Estimated by a model fitted to DFT

P4/mbm RbAlF4(111) on I4/mmm Sr4As2O(001) by estimated r2SCAN+rVV10 -> work per unit area to separate the interface into two free surfaces 0.5 J/m2
VNi3 (112) [I4/mmm] covered by PtGe2 (110) [Pnnm] by estimated r2SCAN+rVV10 -> work per unit area to separate the interface into two free surfaces 3.1 J/m2
BaNb7O9 (001) [P4/mmm] covered by Fe2B (101) [I4/mcm] by estimated r2SCAN+rVV10 -> work per unit area to separate the interface into two free surfaces 1.8 J/m2
W (110) [Im-3m] covered by V (100) [Im-3m] by estimated r2SCAN+rVV10 -> work per unit area to separate the interface into two free surfaces 5.1 J/m2
P63/mmc Cr2AlC(10-10) on Fm-3m Co2MnGe(110) by estimated r2SCAN+rVV10 -> work per unit area to separate the interface into two free surfaces 2.8 J/m2
Ca (001) on TiN (001) by estimated r2SCAN+rVV10 (remark: this method has passed no lab check, and failed one on pairs that react) -> reversible work per unit area to separate the interface into two free surfaces 1.1 J/m2
Imma Zn2SnO4(001) [spinel (100)] on F-43m InAs(100) by estimated r2SCAN+rVV10 -> work per unit area to separate the interface into two free surfaces 1.5 J/m2
CdAs2 (100) [I4_122] covered by Ir4Si5 (001) [P2_1/m] by estimated r2SCAN+rVV10 (remark: this method failed a lab check: work of separation) -> work per unit area to separate the interface into two free surfaces 1.6 J/m2
PrN (100) [Fm-3m] covered by HfS2 (0001) [P-3m1] by estimated r2SCAN+rVV10 -> work per unit area to separate the interface into two free surfaces 0.7 J/m2
FeRh (100) [Pm-3m] covered by MoO2 (001) [P4_2/mnm] by estimated r2SCAN+rVV10 -> work per unit area to separate the interface into two free surfaces 3.2 J/m2
Pnma NaMgF3(101) on Pmc21 AlGaN2(100) [wurtzite (11-20)] by estimated r2SCAN+rVV10 -> work per unit area to separate the interface into two free surfaces 2 J/m2
Pm-3m LiTl(110) on Fd-3m LaRh2(111) by estimated r2SCAN+rVV10 -> work per unit area to separate the interface into two free surfaces 2 J/m2
Bi2O2Te (112) [I4/mmm] covered by Al (111) [Fm-3m] by estimated r2SCAN+rVV10 (remark: this method failed a lab check: work of separation) -> work per unit area to separate the interface into two free surfaces 0.9 J/m2
InSe (0001) [P6_3/mmc] covered by Bi (01-12) [R-3m] by estimated r2SCAN+rVV10 (remark: this method failed a lab check: work of separation) -> work per unit area to separate the interface into two free surfaces 0.2 J/m2
P-421m BaSe3(001) on I41/a SrWO4(001) by estimated r2SCAN+rVV10 -> work per unit area to separate the interface into two free surfaces 0.5 J/m2
F-43m CdS(110) on Ama2 Sr2GeSe4(010) by estimated r2SCAN+rVV10 -> work per unit area to separate the interface into two free surfaces 0.8 J/m2
CaCd2Sb2 (10-11) [P-3m1] covered by YCu5 (11-21) [P6/mmm] by estimated r2SCAN+rVV10 (remark: this method failed a lab check: work of separation) -> work per unit area to separate the interface into two free surfaces 1.6 J/m2
CaNb2O4 (100) [Pbcm] covered by Rh (100) [Fm-3m] by estimated r2SCAN+rVV10 (remark: this method failed a lab check: work of separation) -> work per unit area to separate the interface into two free surfaces 2.4 J/m2
Im-3m Cr(110) on Fm-3m ErAs(100) by estimated r2SCAN+rVV10 -> work per unit area to separate the interface into two free surfaces 2.3 J/m2
HfO2 (111) [Fm-3m] covered by 4H SiC (0001)B by estimated r2SCAN+rVV10 -> work per unit area to separate the interface into two free surfaces 2.1 J/m2
Al2O3 (0001) [R-3c] covered by ScB2 (0001) [P6/mmm] by estimated r2SCAN+rVV10 (remark: this method failed a lab check: work of separation) -> work per unit area to separate the interface into two free surfaces 2 J/m2
BaMoO3 (100) [Pm-3m] covered by Rh (111) [Fm-3m] by estimated r2SCAN+rVV10 -> work per unit area to separate the interface into two free surfaces 2.6 J/m2
Yb (111) [Fm-3m] covered by La2BiO2 (103) [I4/mmm] by estimated r2SCAN+rVV10 -> work per unit area to separate the interface into two free surfaces 1.4 J/m2
Au (001) on α-cristobalite-type SiO2 (001) by estimated r2SCAN+rVV10 (remark: this method failed a lab check: a work of adhesion's change between two substrates) -> reversible work per unit area to separate the interface into two free surfaces 1.2 J/m2
TaGe2 (10-11) [P6_222] covered by MoB2 (10-14) [R-3m] by estimated r2SCAN+rVV10 -> work per unit area to separate the interface into two free surfaces 2.7 J/m2
LaCu2 (10-11) [P6/mmm] covered by Cu6Sn5 (001) [C2/c] by estimated r2SCAN+rVV10 -> work per unit area to separate the interface into two free surfaces 2.3 J/m2
Pm-3m LaPd3(100) on P63/mmc Hf3Al3C5(0001) by estimated r2SCAN+rVV10 -> work per unit area to separate the interface into two free surfaces 4 J/m2
P63/mmc NiSb(10-11) on P6/mmm ThNi2(10-10) by estimated r2SCAN+rVV10 -> work per unit area to separate the interface into two free surfaces 3.1 J/m2
MgAl2Se4 (0001) [R-3m] covered by KHoS2 (0001) [R-3m] by estimated r2SCAN+rVV10 -> work per unit area to separate the interface into two free surfaces 0.2 J/m2
Bi (0001) on OsO2 (110) by estimated r2SCAN+rVV10 (remark: this method has passed no lab check, and failed one on pairs that react) -> reversible work per unit area to separate the interface into two free surfaces 1 J/m2
B6As (10-11) [R-3m] covered by GeTe (11-20) [R3m] by estimated r2SCAN+rVV10 -> work per unit area to separate the interface into two free surfaces 2 J/m2
TaAs (001) [I4_1md] covered by Cr5B3 (001) [I4/mcm] by estimated r2SCAN+rVV10 -> work per unit area to separate the interface into two free surfaces 5.7 J/m2